Formula, Space group, Functional, Reflectance below the gap
tetragonal As2FeLaO8, I-4m2, ML-DFT-HSE06, 0.110
KGaGeO4, P31c, ML-DFT-r2SCAN, 0.0582
monoclinic ytterbium selenite fluoride, P2_1/m, ML-DFT-HSE06, 0.0674
Ba4Na2Si2RuO11, P1, ML-DFT-HSE06, 0.085
orthorhombic F14Hg2Lu2Na2Pb, Fmm2, ML-DFT-r2SCAN, 0.0586
triclinic As2CaCoO7, P-1, ML-DFT-HSE06, 0.081
cubic CaF6Ge, Fm-3m, ML-DFT-HSE06, 0.0240
tetragonal BCa2N3Sr, P4/mmm, ML-DFT-HSE06, 0.132